Calculated results with some random noise added

Q: What does approximate hybrid DFT (HSE06) give for a scandium atom occupying a hafnium lattice site next to a nitrogen atom occupying an oxygen lattice site in HfO2 [Pca21]?
A: The binding energy E_b (> 0 is attractive) for N_O^{2+} + Sc_Hf^{1-} ⇌ (N_O–Sc_Hf)^{1+} is 0.66 eV.